# Output of a DFT surrogate for real and hypothetical materials

When Sr8CuGe2Au3 in R3m is calculated with ML-r2SCAN, the √⟨v_F²⟩ is 2.5 ×10⁵ m/s. When Y4ZnSeS2 in P2/m, monoclinic is calculated with ML-r2SCAN, the √⟨v_F²⟩ is 4.4 ×10⁵ m/s. We ran ML-r2SCAN+rVV10 on TlZrS2 in P-3m1, trigonal and found that its √⟨v_F²⟩ is 5.4 ×10⁵ m/s. We ran ML-r2SCAN+rVV10 on La2TlSn4 in P-4m2, tetragonal and found that its √⟨v_F²⟩ is 5.6 ×10⁵ m/s. When Zr4C3P in P6_3/mmc, hexagonal is calculated with ML-r2SCAN, the √⟨v_F²⟩ is 6.1 ×10⁵ m/s. When Ba3YGa4 in P4/mmm is calculated with ML-r2SCAN, the √⟨v_F²⟩ is 5.7 ×10⁵ m/s. We ran ML-r2SCAN on SrCdP in I4/mmm, tetragonal and found that its √⟨v_F²⟩ is 5.0 ×10⁵ m/s. When Y2AuGe in Amm2, orthorhombic is calculated with ML-r2SCAN, the √⟨v_F²⟩ is 4.5 ×10⁵ m/s. When Er3In2Mg9 in Cmcm, orthorhombic is calculated with ML-r2SCAN, the √⟨v_F²⟩ is 4.1 ×10⁵ m/s. We ran ML-r2SCAN on CoAgPd5Se6 in Fd-3m, cubic and found that its √⟨v_F²⟩ is 2.9 ×10⁵ m/s. We ran ML-r2SCAN+rVV10 on Ca5LaTe6 in C2/m, monoclinic and found that its √⟨v_F²⟩ is 5.5 ×10⁵ m/s. We ran ML-r2SCAN on Ti2Cr9Fe in P3m1, trigonal and found that its √⟨v_F²⟩ is 1.6 ×10⁵ m/s. When Ir2Pd7Zn in P-4m2 is calculated with ML-r2SCAN, the √⟨v_F²⟩ is 2.8 ×10⁵ m/s. When Ti2PtSi16 in R3m, rhombohedral is calculated with ML-r2SCAN, the √⟨v_F²⟩ is 3.2 ×10⁵ m/s. We ran ML-r2SCAN on Lu7In3Si8Pd2 in P1, triclinic and found that its √⟨v_F²⟩ is 3.9 ×10⁵ m/s. We ran ML-r2SCAN on LiCuBe6Al in I4_1md, tetragonal and found that its √⟨v_F²⟩ is 8 ×10⁵ m/s. When AlGa7Fe4B2Ru8 in I-42d is calculated with ML-r2SCAN, the √⟨v_F²⟩ is 2.6 ×10⁵ m/s. When MgZr4Pd in P4/mmm, tetragonal is calculated with ML-r2SCAN, the √⟨v_F²⟩ is 3.7 ×10⁵ m/s. When Sn2Te2Po in R-3m, rhombohedral is calculated with ML-r2SCAN+rVV10, the √⟨v_F²⟩ is 6.4 ×10⁵ m/s. When SrIn6Pd in Cmmm is calculated with ML-r2SCAN, the √⟨v_F²⟩ is 9 ×10⁵ m/s. We ran ML-r2SCAN on La6PtCu in I4/mmm, tetragonal and found that its √⟨v_F²⟩ is 3.2 ×10⁵ m/s. We ran ML-r2SCAN on Sr2Cu3Si5 in Ibam and found that its √⟨v_F²⟩ is 6.4 ×10⁵ m/s. We ran ML-r2SCAN on Tb2Ni5N3 in P4/mbm, tetragonal and found that its √⟨v_F²⟩ is 2.2 ×10⁵ m/s. When CaTi4AgRh10Au6 in P-1, triclinic is calculated with ML-r2SCAN, the √⟨v_F²⟩ is 3.2 ×10⁵ m/s.